Estimated by a model fitted to DFT

crystal  symmetry  case  method  result
wurtzite GaN  -  W substituting for Ga adjacent to the Mo-on-Ga substitution  ML-estimated HSE06  binding energy associated with Mo_Ga(+2) + W_Ga(+2) → Mo_Ga–W_Ga(+4) -1.34 eV
BN  F-43m  boron atom at an interstitial site next to a lithium atom at an interstitial site  ML-estimated HSE06  binding energy (positive if they attract) (B_i(-2) + Li_i(+1) → B_i–Li_i(-1)) 3.65 eV
monoclinic HfO2  P21/c  one Sn atom in place of a host Hf atom directly beside substitutional Ni on the Hf site  estimated HSE06  binding energy (positive if they attract) (Fermi level at the host's own trapped hole's level) 0.04 eV
monoclinic ZrO2  -  In atom occupying a Zr site beside C replacing a Zr atom  surrogate HSE06  association energy for C_Zr(+1) + In_Zr(-1) → C_Zr–In_Zr(0) 0.67 eV
bulk 2H-MoS2  -  N_S-Sn_Mo pair  ML-predicted HSE06  binding energy with the Fermi level at mid-gap -0.02 eV
CuAu-I ordered InGaAs2  P-4m2  Cd_Ga substitution beside substitutional Be on the Ga sublattice, an ordered alloy  surrogate HSE06  binding energy of the complex formed via Be_Ga(-1) + Cd_Ga(-1) + h⁺ → Be_Ga–Cd_Ga(-1) -0.04 eV
B3 AlAs  -  extra Cr atom between lattice sites in the first coordination shell of a single Cr interstitial  ML-predicted HSE06  binding energy of the pair in charge state 0 0.83 eV
bixbyite In2O3  Ia-3  S in place of one O atom beside substitutional P on the O sublattice  estimated HSE06  association energy for P_O(-1) + S_O(0) → P_O–S_O(-1) 0.21 eV
HfZrO4  Pc  1NN complex of Ga occupying one Zr site with the In-on-Zr substitution, an ordered alloy  ML-HSE06  fixed-charge binding energy for Ga_Zr(-3) + In_Zr(-1) → Ga_Zr–In_Zr(-4) -0.22 eV
β-Si3N4  -  La on Si's site next to interstitial Be  surrogate HSE06  stabilization energy of the pair in La_Si(-1) + Be_i(+2) → La_Si–Be_i(+1) 2.31 eV
cubic ZnTe  -  nearest-neighbor pair of a vacancy on the Te site and Ta in place of one Zn atom  surrogate HSE06  defect-pair binding energy for Ta_Zn(+1) + v_Te(+2) → Ta_Zn–v_Te(+3) -0.54 eV
c-Si  -  Au_Si substitutional defect next to Ag on the Si sublattice  surrogate HSE06  fixed-charge binding energy for Ag_Si(0) + Au_Si(0) → Ag_Si–Au_Si(0) 1.72 eV
hexagonal La2O3  P-3m1  first-neighbour pair formed by the P-on-O substitution and Y on the La sublattice  ML-HSE06  binding energy (positive if they attract) (P_O(+1) + Y_La(0) → P_O–Y_La(+1)) 0.46 eV
wurtzite AlN  -  Sc substituting for Al in the first coordination shell of Mg substituting for Al  ML-HSE06  stabilization energy of the pair in Mg_Al(0) + Sc_Al(0) → Mg_Al–Sc_Al(0) 0.04 eV
sinoite (disilicon dinitride oxide)  -  complex of an interstitial vanadium atom and As substituting for Si  ML-estimated HSE06 hybrid DFT  binding energy (positive if they attract) (As_Si(-1) + vanadium_i(0) → As_Si–vanadium_i(-1)) 1.95 eV
α-quartz SiO2  -  complex of a Cu_i interstitial and an extra, interstitial potassium atom  ML-estimated HSE06  binding energy (positive if they attract) (Cu_i(+2) + K_i(+1) → Cu_i–K_i(+3)) -1.35 eV